| crystal | space group | case | method | remark | transition level above valence band (+1/0) [eV] |
|---|---|---|---|---|---|
| NiSnN2 | Pna21 | O-on-N substitution (O(N)) | ML-r²SCAN with HSE06 band edges | further charges may be stable | 1.3 |
| WO3 | P-1 | C on O's site | ML-r²SCAN with HSE06 band edges | further charges may be stable | 2.9 |
| MgP2 | P43212 | Sc-on-P substitution (Sc(P)) | ML-HSE06 | further charges may be stable | 1.0 |
| Cs3BP2 | C2/c | interstitial Cu | ML-DD-RSH-CAM | further charges may be stable | 2.4 |
| Ta9VO25 | I-4 | F on O's site | ML-r²SCAN with HSE06 band edges | further charges may be stable | 3.2 |
| In2Se2S | I41md | Sn-on-In substitution (Sn(In)) | ML-DD-RSH-CAM | further charges may be stable | 2.2 |
| K6Na3GaSb4 | P63/mmc | Se-on-Sb substitution (Se(Sb)) | ML-DD-RSH-CAM | further charges may be stable | 1.5 |
| AgAlSeS | Cc | Sc-on-Ag substitution (Sc(Ag)) | ML-r²SCAN with HSE06 band edges | further charges may be stable | 2.2 |
| BiOsSe | P21/c | As-on-Se substitution (As(Se)) | ML-r²SCAN with HSE06 band edges | further charges may be stable | 0.2 |
| GaS | P63/mmc | P on S's site | ML-r²SCAN+rVV10 with HSE06 band edges | further charges may be stable | 0.1 |
| MgSb2O4 | P42/mbc | Al on Mg's site | ML-HSE06 | further charges may be stable | 3.3 |
| Na3Li3Mg4Pb4S11 | P-1 | I-on-S substitution (I(S)) | ML-r²SCAN+rVV10 with HSE06 band edges | further charges may be stable | 2.4 |
| ZnSnS3 | R-3 | vacant S site (Va(S)) | ML-r²SCAN with HSE06 band edges | further charges may be stable | 1.3 |
| PbTiO3 | P-3 | interstitial Pb | ML-HSE06 | further charges may be stable | 2.7 |
| MgVSiO5 | P1 | vacant O site (Va(O)) | ML-DD-RSH-CAM | further charges may be stable | 3.4 |
| ZnAl2GeN4 | I-42m | Ge-on-Al antisite (Ge(Al)) | ML-HSE06 | further charges may be stable | 4.2 |
| La3ONS2 | C2/m | S on N's site | ML-r²SCAN with HSE06 band edges | further charges may be stable | 2.8 |
| CaLaAgTe3 | P21/m | Zr-on-La substitution (Zr(La)) | ML-HSE06 | further charges may be stable | 1.1 |
| GeS2 | P21/c | V on Ge's site | ML-HSE06 | further charges may be stable | 0.5 |
| Hf2N2Se | P63/mmc | O on N's site | ML-r²SCAN with HSE06 band edges | further charges may be stable | 1.4 |
| HoTa3O9 | P21/m | Ta vacancy | ML-r²SCAN with HSE06 band edges | further charges may be stable; 4f levels left out | 1.0 |
| Cs4Bi2S5 | Cm | Bi-on-S antisite (Bi(S)) | ML-r²SCAN+rVV10 with HSE06 band edges | further charges may be stable | 1.1 |
| Sr4Sb6O19 | I23 | native Sr interstitial (Sr(i)) | ML-HSE06 | further charges may be stable | 3.4 |
| indium arsenate | P2/c | native O interstitial (O(i)) | ML-HSE06 | further charges may be stable | 1.3 |
| Sr2CaBN3 | P4/mmm | C-on-N substitution (C(N)) | ML-HSE06 | further charges may be stable | 0.0 |
| MgZn7O8 | Cm | Ca-on-Zn substitution (Ca(Zn)) | ML-HSE06 | further charges may be stable | 0.0 |
| BaInGaO4 | R3m | Sn on Ga's site | ML-HSE06 | further charges may be stable | 3.5 |
| Hf7ZrO16 | P1 | vacant Zr site (Va(Zr)) | ML-r²SCAN with HSE06 band edges | further charges may be stable | 1.0 |
| Mg28Zn7In2Te35Se5 | R3m | Te-on-Mg antisite (Te(Mg)) | ML-r²SCAN+rVV10 with HSE06 band edges | further charges may be stable | 0.4 |
| BaSe | Fm-3m | interstitial H | ML-r²SCAN+rVV10 with HSE06 band edges | further charges may be stable | 1.7 |
| strontium pyroborate | Immm | Hf-on-Sr substitution (Hf(Sr)) | ML-r²SCAN with HSE06 band edges | further charges may be stable | 4.9 |
| AgBi2InS5 | Cmc21 | Sr-on-Ag substitution (Sr(Ag)) | ML-r²SCAN with HSE06 band edges | further charges may be stable | 1.8 |